1. palladium hafnium fluoride PdHfF6 in No. 14, at 300 kelvin: ML-r2SCAN frequency at which the normalised accumulated lattice thermal conductivity reaches 50% 39 cm^-1